Properties predicted by machine learning for materials that may not exist (not first-principles results):

When IrGaGe in Aea2 is calculated with ML-r2SCAN meta-GGA, the predicted E_g is 0.00 eV.

When F-43m ZnSe(111)A on Fm-3m K2PtCl6(111) is calculated with ML-r²SCAN+rVV10 (remark: this method failed a lab check), the work of separation (WoS) is 0.36 J/m^2.

We ran ML-r²SCAN with HSE06's shift on Ga₇₄Sb₂₆ metallic glass (remark: a learned potential made the glass; this method failed a lab check) and found that its predicted optical band gap E_g from the Tauc plot is 0.58 eV.

We ran ML-r²SCAN+rVV10 on a learned potential's paths on migration of the Pb vacancy in La₂PbTe₄ in #12 (path: the easiest) and found that its migration barrier is 1.29 eV.